Surrogate-model predictions

1. β-Ga2O3, 1NN complex of P at a site normally held by O with a single F interstitial: ML-predicted HSE06 binding energy (attraction positive) for P_O(+5) + F_i(-1) → P_O–F_i(+4) 2.77 eV
2. zinc-blende AlAs, calcium replacing an aluminum atom next to a beryllium atom at an interstitial site: ML-HSE06 complex binding energy, Ca_Al(-1) + Be_i(+2) → Ca_Al–Be_i(+1) 1.33 eV
3. diamond-cubic Ge [Fd-3m], boron replacing a germanium atom paired with interstitial fluorine: ML-HSE06 binding energy (positive if they attract) (B_Ge(-1) + F_i(+1) → B_Ge–F_i(0)) 0.72 eV
4. diamond cubic Si [Fd-3m], substitutional Bi on the Si site and the Al-on-Si substitution side by side: ML-estimated HSE06 binding energy in the neutral charge state 1.78 eV
5. A-La2O3, nearest-neighbour configuration of the Ge-on-La substitution and one Se atom in place of a host O atom: ML-HSE06 binding energy (positive if they attract) (Ge_La(-3) + Se_O(0) → Ge_La–Se_O(-3)) 1.14 eV
6. alpha-quartz GeO2 [P3121], Ta on Ge's site next to a vacancy of O: surrogate HSE06 fixed-charge binding energy for Ta_Ge(0) + v_O(0) → Ta_Ge–v_O(0) 0.34 eV
7. monoclinic HfO2, Ag on Hf's site next to a vacancy of Hf: surrogate HSE06 binding energy (positive if they attract) (Fermi level at mid-gap) -1.48 eV
8. diamond, C interstitial as a nearest neighbour of Na at a site normally held by C: surrogate HSE06 energy lowering upon pairing, Na_C(-2) + C_i(0) → Na_C–C_i(-2) 3.95 eV
9. CuAu-type InGaAs2, S on As's site next to interstitial F, an ordered alloy: ML-estimated HSE06 binding energy (positive if they attract) (Fermi level at the conduction band's bottom) 0.51 eV
10. monoclinic ZrO2, C on Zr's site next to W on Zr's site: ML-predicted HSE06 binding energy (positive if they attract) (C_Zr(-1) + W_Zr(0) → C_Zr–W_Zr(-1)) 0.8 eV
11. wurtzite AlN [P63mc], substitutional Mg on the Al site directly beside one I atom in place of a host N atom: ML-HSE06 binding energy for E_F pinned at the valence band's top 0.94 eV
12. zinc-blende GaSb [F-43m], nearest-neighbor pair of a Te atom occupying a Sb site and Cl substituting for Sb: ML-estimated HSE06 charge-conserving binding energy for Cl_Sb(0) + Te_Sb(+1) + 2 e⁻ → Cl_Sb–Te_Sb(-1) 0.38 eV
13. bulk 2H-WS2, Sc_W-Ti_W pair: ML-predicted HSE06 reaction energy gain for Sc_W(-1) + Ti_W(0) → Sc_W–Ti_W(-1) 0.2 eV
14. crystalline InGaZnO4, with Ga and Zn ordered in rows, first-neighbour pair formed by one Zn atom in an interstitial position and Zr substituting for Zn: ML-predicted HSE06 binding energy (positive if they attract) (Zr_Zn(+2) + Zn_i(+2) → Zr_Zn–Zn_i(+4)) -1.24 eV
15. β-Si3N4, B on Si's site next to Ta on Si's site: ML-HSE06 binding energy (positive if they attract) (B_Si(-1) + Ta_Si(+1) → B_Si–Ta_Si(0)) 0.9 eV
16. zinc-blende CdTe [F-43m], Mn_Cd-Ta_Cd complex: ML-HSE06 binding energy of the neutral pair 0.65 eV
17. 4H-SiC, complex of boron replacing a silicon atom and a Mg_Si substitution: ML-estimated HSE06 binding energy (positive if they attract) (between neutral defects) 0.89 eV
18. wurtzite GaN, one C atom in place of a host N atom and an interstitial N atom on neighbouring sites: ML-predicted HSE06 energy lowering upon pairing, C_N(-1) + N_i(0) → C_N–N_i(-1) 0.4 eV
19. rutile TiO2, Al replacing a Ti atom next to Y in place of one Ti atom: ML-predicted HSE06 defect-pair binding energy for Al_Ti(-1) + Y_Ti(+1) → Al_Ti–Y_Ti(0) 0.74 eV
20. 2H-MoS2, Li interstitial directly beside a single P atom replacing S: ML-HSE06 Fermi-level-dependent binding energy at the valence band's top 0.58 eV
21. cubic CeO2, carbon in place of one oxygen atom next to lithium on the cerium site: ML-estimated HSE06 charge-conserving binding energy for C_O(+6) + Li_Ce(-1) → C_O–Li_Ce(+5) 3.12 eV
22. HfZrO4 [Pc], nearest-neighbor pair of substitutional Si on the Hf sublattice and In at a Hf site, an ordered alloy: ML-predicted HSE06 complex binding energy, In_Hf(-1) + Si_Hf(+1) → In_Hf–Si_Hf(0) 0.45 eV
23. antiferrodistortive SrTiO3, nearest-neighbor pair of a Mn atom at an interstitial site and Nb in place of one Sr atom: ML-predicted HSE06 fixed-charge binding energy (q = +3) 0.55 eV
24. α-quartz SiO2, O_i defect and substitutional P on the O site side by side: ML-HSE06 binding energy (positive if they attract) (P_O(0) + O_i(-1) → P_O–O_i(-1)) 3.65 eV
25. wurtzite ZnO [P63mc], Si at a site normally held by Zn and Ge on the Zn sublattice side by side: ML-estimated HSE06 charge-conserving binding energy for Ge_Zn(0) + Si_Zn(+2) → Ge_Zn–Si_Zn(+2) 0.06 eV
26. α-Al2O3 [R-3c], complex of interstitial Cu and an extra, interstitial H atom: surrogate HSE06 binding energy (positive if they attract) (Cu_i(+1) + H_i(-1) → Cu_i–H_i(0)) 1.27 eV
27. 2H-WSe2, Li on the W site paired with a K atom at an interstitial site: surrogate HSE06 binding energy (attraction positive) for Li_W(-1) + K_i(+1) → Li_W–K_i(0) 0.93 eV
28. hafnon, HfSiO4, Ti on the Si sublattice and the Te-on-O substitution on neighbouring sites: ML-predicted HSE06 binding energy of the pair in charge state +4 1.64 eV
29. zinc-blende ZnSe [F-43m], S on Se's site next to interstitial H: surrogate HSE06 neutral-state association energy 0.23 eV
30. rutile SnO2 [P42/mnm], Sr_Sn-Co_i complex: surrogate HSE06 binding energy evaluated at the conduction band's bottom 1.44 eV
31. rhombohedral perovskite LaAlO3, Mg_Al substitutional defect as a nearest neighbour of Si occupying one La site: estimated HSE06 complex binding energy with E_F at the conduction band's bottom 0.22 eV
32. bixbyite In2O3, Be_In-Be_In pair: ML-estimated HSE06 binding energy of the +1 complex 1.13 eV